These calculated values have been blurred a little, so none is exact

α-alumina, Hf_Al–Vac_Al pair | approximate HSE06 | (2-/3-) defect level above the top of the valence band: 7.79 eV
HfO2 (hafnium oxide) [#29], La_Hf–Y_Hf pair | approximate HSE06 (remark: the host may rearrange around La_Hf–Y_Hf(+2); the host may rearrange around La_Hf–Y_Hf(+1)) | (2+/1+) defect level above the top of the valence band: -0.18 eV
diamond (carbon), Si_C–C_i pair | approximate HSE06 | (1+/0) defect level above the top of the valence band: 0.72 eV
β-gallium oxide, Cl_O–Hf_Ga pair | approximate HSE06 (remark: the host may rearrange around Cl_O–Hf_Ga(0); at or just beyond a band edge in HSE06) | (2+/0) defect level above the top of the valence band: 4.22 eV
bixbyite indium oxide [#206], Hf_In–O_i pair | approximate HSE06 | (2+/1+) defect level above the top of the valence band: 0.08 eV
zinc-blende GaAs [F-43m], Cu on Ga's site next to In on Ga's site | approximate HSE06 | (1-/2-) defect level above the top of the valence band: 0.31 eV
rock-salt magnesium oxide, Vac_Mg–Vac_Mg pair | approximate HSE06 (remark: v_Mg–v_Mg(-4) may not be converged) | (3-/4-) defect level above the top of the valence band: 3.08 eV
A-type lanthanum oxide, O_i–O_i pair | approximate HSE06 | (0/2-) defect level above the top of the valence band: 1.8 eV